| Formula | Symmetry | Case | Method | Average LTC at 300 K excluding isotope scattering, from r2SCAN Boltzmann transport calculations [W m⁻¹ K⁻¹] |
|---|---|---|---|---|
| Cu2MgGeSe4 | Pc | temperature: 300 | ML-r2SCAN+rVV10 | 3.7 |